Properties predicted by machine learning (not calculations)

K2Al2GeB6Se14 in #149 by ML-r²SCAN → phonon free energy Fph(50 K) 47.1 meV atom⁻¹
Lu2CaSe4 in Fd-3m by ML-r2SCAN+rVV10 → phonon free energy Fph(50 K) 23.7 meV atom⁻¹
Ra10Cu6Ge9Te40 in #176 by ML-r2SCAN+U → phonon free energy Fph(50 K) 16.1 meV atom⁻¹
ZnCo2Te4 in #227 by ML-r2SCAN+rVV10 → phonon free energy Fph(50 K) 28.8 meV atom⁻¹